Output of a DFT surrogate for real and hypothetical materials.

Calculations on Cu1 Mn5 S8 [F4̄3m, cubic] with ML-r²SCAN yield a wavelength at the reflectance minimum of 580 nm.